# Properties predicted by machine learning for possibly hypothetical materials

Within ML-HSE06, BaMnF6 (space group R-3m) is found to have an electronic permittivity of 2.60.
Within ML-r2SCAN, TaAu6Zn (space group P4/mmm, #123) is found to have a formation energy of 0.00 eV/atom.
GdSi on diamond(111) was studied in ML-r2SCAN with HSE06 band edges (remark: this method failed a lab check; 4f levels left out), where its electron barrier equals 4.01 eV.
Within ML-r2SCAN+rVV10, melt-quenched amorphous 55.6GeO2·18.3Al2O3·26SiO2 (remark: a learned potential made the glass) is found to have a Young's modulus of 67 GPa.
Within ML-r2SCAN+rVV10, melt-quenched amorphous Ga29C55N16 (density 2.835 g/cm³) (remark: a learned potential made the glass) is found to have a formation energy of 0.16 eV/atom.
the Si2N2O(100)/TiO2(101) (P42/mnm) heterointerface was studied in ML-r2SCAN+rVV10 with HSE06 band edges, where its valence offset (film less substrate) equals 0.14 eV.
HgGeN2 (space group Pna21, #33) was studied in ML-r2SCAN, where its mean lattice thermal conductivity with one isotope of each element at 300 K by the Boltzmann equation in r2SCAN equals 4.0 W/(m K).
Within ML-r2SCAN with HSE06 band edges, a phosphorus interstitial in lanthanum phosphide (space group Fm-3m, #225) (in the growth that favours it most) (remark: further charges may be stable) is found to have a formation energy with Fermi level in mid gap of 1.58 eV.
Within ML-r2SCAN+rVV10, P21 Te2O5(001) on I-42d AgAlS2(101) (remark: this method failed a lab check) is found to have a work of separation of 1.08 J/m².
A dilute Cu impurity in ruthenium metal (space group P63/mmc, #194) was studied in ML-r2SCAN, where its heat of solution from its element equals 0.90 eV.
K2Mg4SiF14 (space group C2/m) was studied in ML-HSE06, where its predicted band gap equals 9.16 eV.
The Hf–Pd antisite pair in ThHfPd6 (space group P63/mmc, #194) (charge: 0) was studied in ML-r2SCAN, where its energy to exchange two nearby atoms equals 2.34 eV.